Machine-learning estimates, not calculations

| Formula | Functional | Remark | Work of separation W_sep [J m-2] |
|---|---|---|---|
| TmTl(100) [Pm-3m] on top of PbBrF(001) [P4/nmm] | surrogate r2SCAN+rVV10 | this method failed a lab check: work of separation | 1.59 |
| Pm-3m LuMg(100) on Fm-3m LiI(110) | surrogate r2SCAN+rVV10 | this method failed a lab check: work of separation | 0.7 |
| NbSe3(001) [P2_1/m] on top of CdSe(110) [F-43m] | surrogate r2SCAN+rVV10 | this method failed a lab check: work of separation | 0.33 |
| Cu(110) [Fm-3m] on top of CaGeN2(110) [I-42d] | surrogate r2SCAN+rVV10 | this method failed a lab check: work of separation | 1.97 |